Surrogate-model predictions

With ML-predicted r²SCAN+rVV10, we obtain for a LaOCl(001) (P4/nmm)/SrCuAs(10-10) (P63/mmc) stack a work of separation W_sep of 0.7 J/m².
With ML-predicted r²SCAN+rVV10, we obtain for a HfZrO4(001) (P-1) [baddeleyite (001)]/La2O3(01-11) (P-3m1) stack a work of separation W_sep of 2.2 J/m².
With ML-predicted r²SCAN+rVV10, we obtain for a LaPt2(110) (Fd-3m)/NdMg2(110) (Fd-3m) stack a work of separation W_sep of 2.7 J/m².
With ML-predicted r²SCAN+rVV10, we obtain for the interface between Ti(0001) and ZrN(110) (remark: this method has passed no lab check, and failed one on pairs that react) a work of separation W_sep of 4.2 J/m².
With ML-predicted r²SCAN+rVV10, we obtain for a CoGa3(100) (P42/mnm)/MgO(100) (Fm-3m) stack (remark: this method failed a lab check: work of separation) a work of separation W_sep of 0.7 J/m².
With ML-predicted r²SCAN+rVV10, we obtain for P4/nmm WO3(001) on Ibam Na3AgO2(001) a work of separation W_sep of 0.6 J/m².
With ML-predicted r²SCAN+rVV10, we obtain for a Sr3Sn2O7(100) (Cmcm)/SrF2(110) (Fm-3m) stack a work of separation W_sep of 0.6 J/m².
Calculations on P63/mmc Mg(0001) on Fdd2 Sr3P4(110) with ML-predicted r²SCAN+rVV10 (remark: this method failed a lab check: work of separation) yield a work of separation W_sep of 0.7 J/m².
Calculations on a Tm(10-11) (P63/mmc)/YGa2(0001) (P6/mmm) stack with ML-predicted r²SCAN+rVV10 yield a work of separation W_sep of 2.8 J/m².
Calculations on P6/mmm MgB2(0001) on P63/mcm Hf5Si3(10-10) with ML-predicted r²SCAN+rVV10 yield a work of separation W_sep of 5.3 J/m².
Calculations on a RuAl(111) (Pm-3m)/W(111) (Pm-3n) stack with ML-predicted r²SCAN+rVV10 yield a work of separation W_sep of 7.2 J/m².
With ML-predicted r²SCAN+rVV10, we obtain for a NbRh3(110) (Pm-3m)/MnBi(10-10) (P63/mmc) stack a work of separation W_sep of 3 J/m².
With ML-predicted r²SCAN+rVV10, we obtain for the interface between Li(110) and VC(110) (remark: this method has passed no lab check, and failed one on pairs that react) a work of separation W_sep of 2.9 J/m².
Calculations on a Mg2GeO4(110) (Fd-3m)/YScO3(001) (Pnma) stack with ML-predicted r²SCAN+rVV10 yield a work of separation W_sep of 2.8 J/m².
With ML-predicted r²SCAN+rVV10, we obtain for a Hf2S(0001) (P63/mmc)/YSi2(11-20) (P6/mmm) stack a work of separation W_sep of 3.2 J/m².
With ML-predicted r²SCAN+rVV10, we obtain for a WTe2(001) (Pmn21)/Zr2InN(0001) (P63/mmc) stack a work of separation W_sep of 1.6 J/m².